Output of a DFT surrogate for materials that may not exist (not first-principles results).

At the ML-r²SCAN+rVV10 level, a Pt$_2$Ge$_3$(100)/LaRh(010) stack shows a Φ(Pt$_2$Ge$_3$) − Φ(LaRh) of 1.93 eV.
According to ML-r2SCAN meta-GGA, tetragonal Fe$_4$Rh$_5$Al in P4/mmm has a spectral reflectance R(λ) at 450 nm of 58.0 %.
According to ML-r²SCAN + spin-orbit coupling, monoclinic KGdGe$_2$O$_6$ in C2/c has a CB spin-splitting coefficient α of 0.0000 eV Å.
According to ML-r²SCAN shifted to the HSE06 gap, orthorhombic Y$_4$Ga$_3$BiSe$_9$O$_{30}$ in P2$_1$2$_1$2$_1$ has a direct optical absorption onset E$_{onset}$ at 10 μm⁻¹ of 5.38 eV.